Surrogate-model predictions

surrogate HSE06 run on zinc-blende InP (F-43m), Mg on In's site next to Ti on In's site finished: binding energy (positive if they attract) (Fermi level at the conduction band's bottom) = 0.02 eV
ML-estimated HSE06 run on monoclinic HfO2 (P21/c), As on Hf's site next to interstitial N finished: binding energy (positive if they attract) (Fermi level at mid-gap) = 1.36 eV
ML-HSE06 run on m-ZrO2, complex formed by zirconium-site indium and a hydrogen interstitial defect (In_{Zr}–H_{i}) finished: binding energy (positive if they attract) (In_Zr(-1) + H_i(-1) → In_Zr–H_i(-2)) = -0.08 eV
ML-predicted HSE06 run on CdTe, complex formed by cadmium-site arsenic and a chlorine interstitial defect (As_{Cd}–Cl_{i}) finished: binding energy (positive if they attract) (between neutral defects) = 1.32 eV